Approximate values from a learned model for real and hypothetical materials (not first-principles results):

With ML-HSE06+SOC, we obtain for a GaAsSb (Sb fraction 0.375)/Al0.5Ga0.5As0.5Sb0.5 heterostructure, coherently strained to (110)-oriented GaAs0.625Sb0.375 (remark: this method failed a lab check) a VBM of GaAs0.625Sb0.375 relative to Al0.5Ga0.5As0.5Sb0.5 of 0.14 eV.

With ML-r2SCAN+rVV10, we obtain for monolayer MoTe2 on Hf(10-10) an unrelaxed work of separation W_sep of 1.74 J/m2.

Calculations on WSSe monolayer (S side down)/Cu(111) with ML-r2SCAN+rVV10 yield an unrelaxed work of separation W_sep of 0.84 J/m2.

Calculations on the Ni(001)/matlockite-structured LaOBr(001) interface with ML-r2SCAN+rVV10 with HSE06 band edges yield a φ_Bn of 1.42 eV.

With ML-DFT (r2SCAN), we obtain for Mg4VRh5 in Imm2 a heat of formation of -0.49 eV/atom.

Calculations on Rh6MgZn in C2/m with ML-DFT (r2SCAN) yield a plasma energy ħω_p of 3.52 eV.

With ML-r2SCAN with HSE06 band edges, we obtain for Li on Hg's site in Cd3HgSeS3 in Pccn (remark: further charges may be stable) a (0/-1) acceptor level above the valence band of 0.14 eV.

With ML-DFT (r2SCAN), we obtain for the (010) surface of Sr3Al2Si2 in Cmc21 a surface energy γ of 0.51 J/m2.